## Ta3Mn on amorphous SiO2
ML-r2SCAN results
remark: a learned potential made the glass; this method failed a lab check
metal gate effective work function: 4.05 eV

## Zr3Ga–ZrO2 interface
ML-r2SCAN results
remark: a learned potential made the glass; this method failed a lab check
metal gate effective work function: 3.70 eV

## largely disordered CrZr on amorphous HfO2
ML-r2SCAN results
remark: a learned potential made the glass; this method failed a lab check
metal gate effective work function: 3.55 eV

## crystalline ScZr on amorphous ZrO2 with 4.5 O/nm² between them
ML-r2SCAN results
remark: a learned potential made the glass; this method failed a lab check
metal gate effective work function: 3.43 eV

## V3Os on amorphous ZrO2 with 4.5 O/nm² between them
ML-r2SCAN results
remark: a learned potential made the glass; this method failed a lab check
metal gate effective work function: 4.09 eV

## TiZr on amorphous HfO2 with 2 O/nm² between them
ML-r2SCAN results
remark: a learned potential made the glass; this method failed a lab check
metal gate effective work function: 3.56 eV

## PtW–HfO2 interface
ML-r2SCAN results
remark: a learned potential made the glass; this method failed a lab check
metal gate effective work function: 4.39 eV

## crystalline IrNi–Al2O3 interface, with 4.5 interfacial O atoms per nm²
ML-r2SCAN results
remark: a learned potential made the glass; this method failed a lab check
metal gate effective work function: 5.79 eV

## TaSi–ZrO2 interface
ML-r2SCAN results
remark: a learned potential made the glass; this method failed a lab check
metal gate effective work function: 4.05 eV

## largely disordered IrTi–HfO2 interface, with 7 interfacial O atoms per nm²
ML-r2SCAN results
remark: a learned potential made the glass; this method failed a lab check
metal gate effective work function: 4.42 eV

## Re3Y on amorphous SiO2
ML-r2SCAN results
remark: a learned potential made the glass; this method failed a lab check
metal gate effective work function: 3.35 eV

## crystalline Ir3NbN4–Al2O3 interface
ML-r2SCAN results
remark: a learned potential made the glass; this method failed a lab check
metal gate effective work function: 4.90 eV

## BiMo–ZrO2 interface
ML-r2SCAN results
remark: a learned potential made the glass; this method failed a lab check
metal gate effective work function: 4.30 eV

## Pt3In–ZrO2 interface
ML-r2SCAN results
remark: a learned potential made the glass; this method failed a lab check
metal gate effective work function: 4.72 eV

## crystalline Ti3Tl on amorphous HfO2 with 7 O/nm² between them
ML-r2SCAN results
remark: a learned potential made the glass; this method failed a lab check
metal gate effective work function: 3.76 eV

## Co3Ir–Al2O3 interface
ML-r2SCAN results
remark: a learned potential made the glass; this method failed a lab check
metal gate effective work function: 4.59 eV

## FeNi–HfSiO4 interface, with 2 interfacial O atoms per nm²
ML-r2SCAN results
remark: a learned potential made the glass; this method failed a lab check
metal gate effective work function: 4.84 eV

## MnAg–ZrO2 interface
ML-r2SCAN results
remark: a learned potential made the glass; this method failed a lab check
metal gate effective work function: 4.01 eV

## Ti3Mn–Al2O3 interface, with 4.5 interfacial O atoms per nm²
ML-r2SCAN results
remark: a learned potential made the glass; this method failed a lab check
metal gate effective work function: 3.72 eV

## largely disordered Ni3Sr–HfO2 interface, with 4.5 interfacial O atoms per nm²
ML-r2SCAN results
remark: a learned potential made the glass; this method failed a lab check
metal gate effective work function: 3.84 eV

## ScTi–ZrO2 interface, with 7 interfacial O atoms per nm²
ML-r2SCAN results
remark: a learned potential made the glass; this method failed a lab check
metal gate effective work function: 3.52 eV

## FeTi on amorphous HfO2
ML-r2SCAN results
remark: a learned potential made the glass; this method failed a lab check
metal gate effective work function: 3.61 eV

## La3Si–SiO2 interface
ML-r2SCAN results
remark: a learned potential made the glass; this method failed a lab check
metal gate effective work function: 3.06 eV

## Pd3Hf on amorphous Al2O3 with 4.5 O/nm² between them
ML-r2SCAN results
remark: a learned potential made the glass; this method failed a lab check
metal gate effective work function: 5.04 eV

## InRh–SiO2 interface
ML-r2SCAN results
remark: a learned potential made the glass; this method failed a lab check
metal gate effective work function: 4.11 eV

## Pd3Ta–HfSiO4 interface
ML-r2SCAN results
remark: a learned potential made the glass; this method failed a lab check
metal gate effective work function: 4.57 eV

## NbMo on amorphous SiO2
ML-r2SCAN results
remark: a learned potential made the glass; this method failed a lab check
metal gate effective work function: 3.93 eV

## AlBe–HfSiO4 interface
ML-r2SCAN results
remark: a learned potential made the glass; this method failed a lab check
metal gate effective work function: 3.88 eV

## Sn3Ta on amorphous ZrO2
ML-r2SCAN results
remark: a learned potential made the glass; this method failed a lab check
metal gate effective work function: 4.28 eV

## largely disordered CaSb–HfO2 interface
ML-r2SCAN results
remark: a learned potential made the glass; this method failed a lab check
metal gate effective work function: 3.55 eV

## Ti3Re–Al2O3 interface
ML-r2SCAN results
remark: a learned potential made the glass; this method failed a lab check
metal gate effective work function: 3.66 eV

## crystalline Ru3Be–ZrO2 interface, with 7 interfacial O atoms per nm²
ML-r2SCAN results
remark: a learned potential made the glass; this method failed a lab check
metal gate effective work function: 4.97 eV